The ML-estimated volume per atom of Mg2GdGaSe5 (Cmc21, no. 36) lies near 24 Å³.